Machine-learning estimates, not calculations

monoclinic HfO2 (P21/c), Ta_Hf-Ni_i complex / estimated HSE06 / fixed-charge binding energy (q = +2): -0.16 eV
4H-SiC, substitutional K on the C sublattice paired with Pt on the Si site / ML-HSE06 (remark: shallow levels aren't counted) / (+2/+1) level measured from the valence band maximum: 0.69 eV
diamond, mobile interstitial Cu carrying total charge -1 / estimated HSE06 / long-range migration barrier: 1.54 eV
hafnon (HfSiO4), Be-on-Si substitution paired with an interstitial Cu atom at nearest-neighbour distance / ML-HSE06 (remark: shallow levels aren't counted) / ε(-1/-3) above the valence band maximum: 6.82 eV
Hf0.5Zr0.5O2 in hafnia's polar orthorhombic form, with Hf and Zr in alternate (001) planes, P at a Zr site beside In on the Zr site / ML-estimated HSE06 (remark: shallow levels aren't counted) / ε(-2/-4) − E_V: 5.06 eV
rutile GeO2, nearest-neighbour configuration of Sb at a site normally held by Ge and Se occupying one O site / ML-predicted HSE06 / fixed-charge binding energy (q = +2): -0.49 eV
sapphire (Al2O3), Si on O's site next to interstitial H / estimated HSE06 / binding energy (positive if they attract) (Si_O(+4) + H_i(+1) → Si_O–H_i(+5)): -0.57 eV
bixbyite In2O3, Mn_i-Na_i complex / ML-estimated HSE06 (remark: shallow levels aren't counted) / energy of the +3/+2 transition above the valence band top: 1.59 eV